* rhombohedral ordered MgSe0.8S0.2 [R3m], neutral V_Mg defect, under magnesium-rich conditions: ML-r2SCAN+rVV10 energy of formation 5.7 eV